compound  symmetry  method  remark  estimated band-gap energy [eV]
ReS2ICl  P2/m  ML-HSE06  -  2.0
SrSnAs2  R-3m  ML-HSE06  -  0.0
Rb₆In₄Se₄S₅  P3m1  ML-HSE06  -  2.2
BaSm₂CuO₅  P4/mbm  ML-HSE06  4f levels left out  3.7